{"compound": "lithium hexafluorogermanate (Li₂GeF₆)", "space_group": "P321, No. 150", "method": "ML-HSE06 hybrid DFT", "predicted band gap [eV]": 9.18}
{"compound": "stannite Ag₂CdSnS₄", "method": "ML-HSE06 hybrid DFT", "predicted band gap [eV]": 1.31}
{"compound": "Cd₃O₂(OH)Cl", "space_group": "Pmc2₁, No. 26", "method": "ML-HSE06 hybrid DFT", "predicted band gap [eV]": 2.30}
{"compound": "LiFeGeO₄", "space_group": "Pc, No. 7", "method": "ML-HSE06 hybrid DFT", "predicted band gap [eV]": 4.51}